LaB2C (R-3m), (01-12)-oriented surface / ML-r2SCAN / surface energy: 1.28 J m-2
Ba2CdO3 (P-3m1) / ML-r2SCAN+rVV10 / estimated energy band gap: 2.31 eV
Cu2CdGeS4 (I-42m) / ML-r2SCAN (remark: without LO-TO splitting) / highest Γ-point phonon frequency: 379 cm⁻¹
Cs8Sr3Sc6Ti6O28 (Cc) / ML-r2SCAN / total (electronic + ionic) dielectric constant: 20.0
C16H18Cl2Ge2O10Hf (P-1) / ML-r2SCAN+rVV10 / E_form: -0.65 eV per atom
R-3m MgAl2Se4(0001) on Pn-3m Cu2O(110) / ML-r2SCAN+rVV10 with HSE06 band edges / hole barrier from MgAl2Se4 into Cu2O: -0.98 eV
MgTl2O4 (P4_122), Mn replacing Mg / an ML model of the study of a defect (r2SCAN, against HSE06's band edges) (remark: further charges may be stable) / E_f(defect) at E_F = (E_V + E_C)/2 for the most favorable chemical potentials: -1.27 eV
Li3TaInPO8 (C2/m) / ML-r2SCAN / B_0: 124 GPa
Zn0.125Mg0.875S0.3125Se0.6875/In0.75Ga0.25As on InP(110) / ML-HSE06 + spin-orbit coupling (remark: this method failed a lab check) / hole barrier from Zn0.125Mg0.875S0.3125Se0.6875 into In0.75Ga0.25As: -1.89 eV
cubic Xe (111)/orthorhombic YFeO3 (110) stack / ML-r2SCAN+rVV10 with HSE06 band edges / hole barrier from Xe into YFeO3: -1.90 eV
Ta3Si (P4_2/n), (110)-oriented surface / ML-r2SCAN / hydrogen adsorption energy calculated with the r²SCAN functional: -1.05 eV
ZnSc2Se4 (P4/mmm) / ML-r2SCAN / B_0: 70 GPa
Rh5ZnAl2B2 (P4/mbm) / ML-r2SCAN / ω_p: 3.55 eV
Sr3(SbO4)2 (P2_1/c), Li replacing Sr / ML-HSE06 (remark: further charges may be stable) / (-/0) CTL above the VBM: 1.03 eV
BeSiN2 (P2_12_12_1), vacancy-mediated N self-diffusion, ion charge: -3, path: the easiest / ML-r2SCAN on a learned potential's paths / activation barrier for hopping: 2.85 eV
K2Sr3Si3Pb2O12 (P-3m1) / ML-r2SCAN / B_0: 77 GPa